Estimates, from a fitted model

Columns: ML-estimated bandgap [electron-volts]; ML-estimated atomic volume Ω [Å³]; ML-estimated fusion temperature [kelvins]; ML-estimated Debye temperature Θ_D [kelvin]
PdS1.9Se0.1 = 0.84, 19.29, 993, 244
Mo0.66Ge0.34S2 = 1.67, 19.63, 1320, 291
Mn1.9ZnCu0.1O4 = 2.01, 10.81, 1703, 504
Al2Se1.8S1.2 = 3.46, 24.0, 1416, 282
Al1.25Sb0.75Se0.015 = 1.06, 23.5, 943, 267
CsIn5S8 = 2.23, 24.5, 1281, 220
Cu1.96Se0.2S0.8 = 1.71, 15.33, 1327, 242
SrO4Rh2 = 1.69, 11.59, 1862, 419
Pt6S5Cl2 = 1.28, 19.67, 1230, 188
K2MoO6H4 = 4.34, 13.49, 647, 270
Ba2CdCu2(SO)2 = 2.24, 18.35, 1451, 265
arsenic monoxide = 3.34, 17.43, 645, 219
Ni0.08Zn0.92Bi38O58 = 2.99, 16.38, 1146, 232
K0.02Na0.98Cl = 8.40, 22.6, 1037, 311
PbBiSCl2 = 1.62, 26.7, 811, 157
AgO7SiY3 = 4.37, 12.98, 1942, 440
GaS0.6Se0.4 = 2.35, 22.6, 1209, 229
Nb2O2(Se2O5)(SeO3)2 = 3.70, 14.48, 931, 298
Ag0.9Al0.9Ge0.1Se2 = 2.47, 24.1, 1166, 211
Fe7AlO12 = 2.26, 10.21, 1743, 597
Sn2SbS1.7Se0.3I3 = 1.57, 33.1, 676, 146
GeSb2Zn = 0.54, 28.1, 770, 259
B0.02Ga0.98As = 1.40, 22.4, 1404, 346
ZnGa2Sn4Bi6S17 = 1.28, 24.8, 1000, 212